Surrogate-model predictions

ML-predicted hybrid DFT (HSE06) run on cubic yttrium oxide (Ia-3), Hf–C complex (Hf_Y–C_O) (remark: shallow levels aren't counted) finished: transition level ε(3+/2+) measured down from the CBM = 3.01 eV
estimated hybrid DFT (HSE06) run on wurtzite beryllium oxide, Fe–C complex (Fe_Be–C_O) (remark: shallow levels aren't counted) finished: transition level ε(4+/3+) measured down from the CBM = 8.99 eV
estimated hybrid DFT (HSE06) run on cubic scandium oxide, vacancy–Sc complex (V_Sc–Sc_O) (remark: shallow levels aren't counted) finished: transition level ε(2+/0) measured down from the CBM = 3.09 eV
ML-estimated hybrid DFT (HSE06) run on monoclinic HZO (HfZrO4) (Pc), O–Mg complex (O_Zr–Mg_Zr), an ordered alloy (remark: shallow levels aren't counted) finished: transition level ε(4-/5-) measured down from the CBM = 1.12 eV
ML-predicted hybrid DFT (HSE06) run on monoclinic hafnium oxide, O–Li complex (O_i–Li_i) (remark: shallow levels aren't counted) finished: transition level ε(+/-) measured down from the CBM = 3.57 eV
ML-predicted hybrid DFT (HSE06) run on β-Ga2O3 (C2/m), Cl on O's site next to interstitial Fe (remark: shallow levels aren't counted) finished: transition level ε(2+/+) measured down from the CBM = 0.93 eV
ML-predicted hybrid DFT (HSE06) run on zinc-blende InP (F-43m), O on P's site next to Sc on In's site (remark: shallow levels aren't counted) finished: transition level ε(+/0) measured down from the CBM = 0.2 eV
estimated hybrid DFT (HSE06) run on hexagonal gallium nitride, Li–Cl complex (Li_Ga–Cl_N) (remark: shallow levels aren't counted) finished: transition level ε(+/0) measured down from the CBM = 2.84 eV